At the ML-r²SCAN+rVV10 level, monoclinic Zn10NiH10C13Br2N4 [P2_1/c] shows a hole effective mass of 1.4 mₑ.
According to ML-r²SCAN+U, orthorhombic MnSc2TeO8 [Cmmm] has a hole effective mass of 2.3 mₑ.
According to ML-r²SCAN, trigonal La2O2Se [P-3m1] has a hole effective mass of 1.2 mₑ.
According to ML-r²SCAN+rVV10, triclinic B28H24HgN2O2Ge2 [P-1] has a hole effective mass of 9 mₑ.
According to ML-r²SCAN, tetragonal Rb2CaSnO4 (rubidium calcium tin oxide) [I-4] has a hole effective mass of 7 mₑ.
At the ML-r²SCAN+rVV10 level, FrAs4O6I [P6/mmm] shows a hole effective mass of 0.9 mₑ.
According to ML-r²SCAN+rVV10, H19C16SIO3 [Pnc2] has a hole effective mass of 7 mₑ.
At the ML-r²SCAN+rVV10 level, orthorhombic RbAuUTe3 (rubidium gold uranium telluride) [Cmcm] shows a hole effective mass of 2.1 mₑ.
At the ML-HSE06 with spin-orbit coupling where it matters, averaged at 300 K, over all directions level, monoclinic Zn16Hf7MoO32 (zinc hafnium molybdenum oxide) [P2_1] (carriers: holes) shows a direction-averaged hole mass from HSE06 of 16 mₑ.
At the ML-r²SCAN+rVV10 level, Na2Cr2Se3S [C2] shows a hole effective mass of 1.9 mₑ.
At the ML-r²SCAN level, CuInSiTe4 [I-4] shows a hole effective mass of 0.6 mₑ.
According to ML-r²SCAN, Ga4V2O11 [P213] has a hole effective mass of 16 mₑ.
According to ML-HSE06 with spin-orbit coupling where it matters, averaged at 300 K, over all directions, tetragonal RaMg2Sb2 (radium magnesium antimonide) [I4/mmm] has a direction-averaged hole mass from HSE06 of 0.4 mₑ.
At the ML-r²SCAN+rVV10 level, C4H6N2O4S [P1] shows a hole effective mass of 8 mₑ.
At the ML-r²SCAN level, triclinic La7ScNb24O72 (lanthanum scandium niobium oxide) [P1] shows a hole effective mass of 9 mₑ.
According to ML-r²SCAN, averaged at 300 K, over all directions, cubic ZnSnO3 (zinc tin oxide) [Pm-3m] has a direction-averaged hole mass of 1.8 mₑ.
At the ML-r²SCAN level, Ag2ScPuSe4 [P2/m] shows a hole effective mass of 0.6 mₑ.
At the ML-r²SCAN level, triclinic Sr3LaSc2Al2CoO12 [P-1] shows a hole effective mass of 7 mₑ.
According to ML-r²SCAN+rVV10, orthorhombic C5H6AgN3O2 [Fdd2] has a hole effective mass of 5 mₑ.
At the ML-r²SCAN level, rhombohedral CuZnO2 (copper zinc oxide) [R-3m] shows a hole effective mass of 1.5 mₑ.
According to ML-r²SCAN, triclinic CsCd2Te8H6Ir5Rh2 [P-1] has a hole effective mass of 1.1 mₑ.
According to ML-r²SCAN+rVV10, monoclinic Tl3Y2ScSe6 (thallium yttrium scandium selenide) [C2/m] has a hole effective mass of 0.27 mₑ.
At the ML-r²SCAN level, monoclinic ThLiVO5 (thorium lithium vanadium oxide) [C2/c] shows a hole effective mass of 2.7 mₑ.
At the ML-r²SCAN+U level, monoclinic NaMgO4 (sodium magnesium oxide) [C2/m] shows a hole effective mass of 5 mₑ.